Compound & Symmetry & System & Method & Total energy change on exchanging the positions of two nearby atoms [eV] \\
\hline
tetragonal MgSiO(PO$_{4}$)$_{2}$ & P4/ncc & one silicon and one magnesium atom with their lattice sites swapped, charge: 0 & ML-r2SCAN+U & 4.30 \\
tetragonal Hf$_{2}$WGa$_{2}$ & P4/mbm & one tungsten and one hafnium atom with their lattice sites swapped, charge: 0 & ML-r²SCAN & 1.64 \\
Lu2Cd2O5 & Pna21 & Cd and Lu on each other's sites, charge: 0 & ML-r²SCAN & 0.70 \\
triclinic Bi$_{2}$Sn$_{2}$O$_{5}$ & P-1 & one tin and one bismuth atom with their lattice sites swapped, charge: 0 & ML-r²SCAN & 1.03 \\
cubic Ni$_{3}$Al & Pm-3m & one aluminum and one nickel atom with their lattice sites swapped, charge: 0 & ML-r²SCAN & 1.07 \\
cubic Ta$_{3}$As & Pm-3n & one arsenic and one tantalum atom with their lattice sites swapped, charge: 0 & ML-r²SCAN & 2.43 \\
rhombohedral PdCo$_{4}$VS$_{8}$ & R3m & one cobalt and one vanadium atom with their lattice sites swapped, charge: 0 & ML-r²SCAN & 0.07 \\
tetragonal Ba$_{3}$Ti$_{2}$O$_{7}$ & I4/mmm & one barium and one titanium atom with their lattice sites swapped, charge: 0 & ML-r²SCAN & 6.35 \\
monoclinic Ta$_{3}$Te$_{11}$Pd$_{2}$ & C2/m & one palladium and one tantalum atom with their lattice sites swapped, charge: 0 & ML-r²SCAN & 1.48 \\
Tl9LaTe6 & I4/m & La and Tl on each other's sites, charge: 0 & ML-r2SCAN+rVV10 & 0.31 \\
hexagonal Pt$_{2}$P$_{3}$ & P6$_{3}$/mmc & one platinum and one phosphorus atom with their lattice sites swapped, charge: 0 & ML-r²SCAN & 2.23 \\
MgBe5P4 & P2/m & P and Be on each other's sites, charge: 0 & ML-r²SCAN & 3.66 \\
TiAs2P2Pd3S16 & I-42d & As and S on each other's sites, charge: 0 & ML-r2SCAN+rVV10 & 2.28 \\
hexagonal BaMgMo$_{3}$O$_{8}$ & P6$_{3}$mc & one magnesium and one barium atom with their lattice sites swapped, charge: 0 & ML-r²SCAN & 3.75 \\
Dy3CS2 & Immm & S and Dy on each other's sites, charge: 0 & ML-r²SCAN & 9.21 \\
tetragonal Sc$_{9}$Te$_{2}$ & I4$_{1}$/amd & one tellurium and one scandium atom with their lattice sites swapped, charge: 0 & ML-r²SCAN & 1.95 \\